| crystal | symmetry | functional | bulk modulus K [GPa] |
|---|---|---|---|
| monoclinic O26SbTa3Ti8 | P2/m, monoclinic | ML-r2SCAN+U | 190 |